* amorphous Ga₀.₄₉Si₀.₂₂Ti₀.₁₆Ta₀.₁₃O₁.₈₂: ML-r2SCAN+rVV10 (remark: a learned potential made the glass) material density 4.61 g/cm^3
* amorphous S₀.₄₂Te₀.₂₆Ge₀.₁₉Ga₀.₁₃: ML-r2SCAN+rVV10 (remark: a learned potential made the glass) material density 4.06 g/cm^3